Estimates for ideal, clean interfaces

At the estimated r²SCAN+rVV10 level, Cd(0001) on Sn(100) shows a W_sep of 0.88 J m⁻².
According to estimated r²SCAN+rVV10, I4/mmm In(110) on P-3m1 BaMg2Sb2(0001) (remark: this method failed a lab check: work of separation) has a W_sep of 0.69 J m⁻².
According to estimated r²SCAN+rVV10, Sr2In2O5(100) on CuAlSe2(101) has a W_sep of 2.46 J m⁻².
At the estimated r²SCAN+rVV10 level, Nb3Au(100) on NaBr(100) (remark: this method failed a lab check: work of separation) shows a W_sep of 0.69 J m⁻².
At the estimated r²SCAN+rVV10 level, the Ni(111)/FeSi-structured CoSi(110) interface (remark: this method has passed no lab check, and failed one on pairs that react) shows a W_sep of 3.9 J m⁻².
According to estimated r²SCAN+rVV10, P-3m1 Ta2C(01-11) on R-3m SrSn2As2(0001) has a W_sep of 1.32 J m⁻².
At the estimated r²SCAN+rVV10 level, SmRh(111) on FeNi3(111) shows a W_sep of 3.46 J m⁻².
According to estimated r²SCAN+rVV10, I4/mmm MoSi2(001) on Pm-3m PrCd(100) has a W_sep of 3.04 J m⁻².
According to estimated r²SCAN+rVV10, HoMg(100) on Y2BiO2(101) has a W_sep of 2.27 J m⁻².
At the estimated r²SCAN+rVV10 level, Ca(110) on HfC(100) shows a W_sep of 1.34 J m⁻².
At the estimated r²SCAN+rVV10 level, Rh2P(100) on RbN3(001) (remark: this method failed a lab check: work of separation) shows a W_sep of 1.22 J m⁻².
At the estimated r²SCAN+rVV10 level, Cu3Au(100) on MgB2(0001) shows a W_sep of 4.18 J m⁻².
According to estimated r²SCAN+rVV10, ZrRh3(100) on Lu(10-10) has a W_sep of 5.07 J m⁻².
At the estimated r²SCAN+rVV10 level, YP(100) on YAg(100) shows a W_sep of 1.75 J m⁻².
At the estimated r²SCAN+rVV10 level, NbTe4(100) on ScAl3(110) shows a W_sep of 1.38 J m⁻².
At the estimated r²SCAN+rVV10 level, P213 PtAl(100) on Fm-3m InTe(100) shows a W_sep of 1.23 J m⁻².
According to estimated r²SCAN+rVV10, Si(100) on CoF2(100) has a W_sep of 1.71 J m⁻².
At the estimated r²SCAN+rVV10 level, the NiAl(110)/W5Si3-structured W5Si3(101) interface (remark: this method has passed no lab check, and failed one on pairs that react) shows a W_sep of 3.45 J m⁻².
According to estimated r²SCAN+rVV10, YPt3(110) on YAg(110) has a W_sep of 4.21 J m⁻².
At the estimated r²SCAN+rVV10 level, the Cr(110)/Pd-terminated delafossite-structured PdCoO2(0001) interface (remark: this method has passed no lab check, and failed one on pairs that react) shows a W_sep of 5.64 J m⁻².
At the estimated r²SCAN+rVV10 level, Ir(001) on BaF2(110) (fluorite structure) (remark: this method failed a lab check: a work of adhesion's change between two substrates) shows a W_sep of 0.56 J m⁻².
At the estimated r²SCAN+rVV10 level, V2AlC(0001) on HfMo2(110) shows a W_sep of 4.77 J m⁻².
At the estimated r²SCAN+rVV10 level, I41/amd Mo2N(101) on P42/nmc ZrO2(101) (remark: this method failed a lab check: work of separation) shows a W_sep of 2.23 J m⁻².
At the estimated r²SCAN+rVV10 level, P6/mmm YCo5(0001) on P63/mmc WSe2(0001) (remark: this method failed a lab check: work of separation) shows a W_sep of 1.35 J m⁻².
At the estimated r²SCAN+rVV10 level, Pr2O2Te(101) on LuVO4(100) shows a W_sep of 0.72 J m⁻².
At the estimated r²SCAN+rVV10 level, Pm-3m BaZrO3(100) on I4/mcm Ba3TiS5(001) shows a W_sep of 0.95 J m⁻².
According to estimated r²SCAN+rVV10, VB2(10-11) on YScO3(001) (remark: this method failed a lab check: work of separation) has a W_sep of 1.65 J m⁻².
At the estimated r²SCAN+rVV10 level, the Mg(0001)/orthorhombic perovskite-structured YAlO3(010) interface (remark: this method failed a lab check: a work of adhesion's change between two substrates) shows a W_sep of 1.99 J m⁻².
At the estimated r²SCAN+rVV10 level, ZrMo2(110) on La2Si2O7(011) (remark: this method failed a lab check: work of separation) shows a W_sep of 1.66 J m⁻².
At the estimated r²SCAN+rVV10 level, Hf(10-10) on HoTl(100) shows a W_sep of 2.94 J m⁻².
At the estimated r²SCAN+rVV10 level, Na(100) on TiRu(100) shows a W_sep of 1.57 J m⁻².
According to estimated r²SCAN+rVV10, NiGe(101) on SiSe2(010) (remark: this method failed a lab check: work of separation) has a W_sep of 0.54 J m⁻².